About these data: all values are estimated by a machine-learned model of the named method and are neither calculated nor measured. Some random noise has been added.

Turning to interstitial Nb sitting between the In film and the Ge(110) surface (remark: an idealized interface), the ML-estimated DFT-r2SCAN best-site segregation energy (interface minus semiconductor interior) amounts to -2.3 eV.
Note on a single Fe interstitial sitting between the Ni2Si (Co2Si type) film and the SiGe(001) surface (remark: an idealized interface): interfacial segregation energy (energy at the preferred interface site, taking the semiconductor interior as zero) with ML-estimated DFT-r2SCAN is -1.85 eV.
The ML-estimated DFT-r2SCAN number for the energy of segregation (dopant at the optimal interface site minus dopant in the semiconductor) of an interstitial Ta atom at the interface of Si(001) with an overlayer of AuCu3 (remark: an idealized interface) is -1.7 eV.
In ML-estimated DFT-r2SCAN, the segregation energy (energy change on moving the dopant from inside the semiconductor to its most stable interface site) associated with Zn at an interstitial site sitting between the amorphous Ti0.8B0.2O1.63N0.18 film and the SiGe(001) surface (remark: an idealized interface; a learned potential made the glass) is -2.07 eV.
